# Estimates from a network trained on simulations for real and hypothetical materials (not calculations)

When the (010) facet of Ac2WN4 [#12] is calculated with ML-r2SCAN+rVV10, the ionisation energy is 3.50 eV. When the (001) facet of CaBi(HPO4)(PO4)·2H2O [#4] is calculated with ML-r2SCAN+rVV10, the ionisation energy is 7.29 eV. When the (10-1) facet of GeSi2O6 [#15] is calculated with ML-r²SCAN, the ionisation energy is 8.23 eV. When the (001) facet of Cs2ZnTiS4 [#70] is calculated with ML-r2SCAN+rVV10, the ionisation energy is 4.86 eV.